Estimates for ideal, clean interfaces

[ML-estimated r²SCAN+rVV10] CdSnP2(100) (I-42d) grown on MgGeAs2(001) (I-42d): separation work = 1.38 J/m2
[ML-estimated r²SCAN+rVV10] Ag(110) (Fm-3m) grown on Co2FeAl(111) (Fm-3m): separation work = 2.72 J/m2
[ML-estimated r²SCAN+rVV10] Pm-3m HoTl(111) on P6/mmm ScB2(11-20): separation work = 2.75 J/m2
[ML-estimated r²SCAN+rVV10] ZnAl2O4(111) (Fd-3m) grown on MoS2(0001) (P6_3/mmc): separation work = 1 J/m2
[ML-estimated r²SCAN+rVV10] Al2O3(100) (C2/m) grown on AlInP2(001) (P-4m2) [zincblende (100)]: separation work = 0.5 J/m2
[ML-estimated r²SCAN+rVV10] Im-3m Li(111) on F-43m BN(111)A (remark: this method failed a lab check: work of separation): separation work = 2.14 J/m2
[ML-estimated r²SCAN+rVV10] TiW(110) (Fd-3m) [bcc (110)] grown on ErNiSb(110) (F-43m) (remark: this method failed a lab check: work of separation): separation work = 3.46 J/m2
[ML-estimated r²SCAN+rVV10] Fm-3m Co2MnSi(211) on Im-3m Fe(100): separation work = 4.18 J/m2
[ML-estimated r²SCAN+rVV10] Ni3P(110) (I-4) grown on KCl(100) (Fm-3m) (remark: this method failed a lab check: work of separation): separation work = 0.44 J/m2
[ML-estimated r²SCAN+rVV10] VRh3(111) (Pm-3m) grown on Ti6O(10-10) (P-31c): separation work = 4.79 J/m2
[ML-estimated r²SCAN+rVV10] Si(110) (Fd-3m) grown on LaTaO4(001) (P2_1/c): separation work = 1.41 J/m2
[ML-estimated r²SCAN+rVV10] Ti2InN(0001) (P6_3/mmc) grown on ZnAs2(010) (P2_1/c) (remark: this method failed a lab check: work of separation): separation work = 2.91 J/m2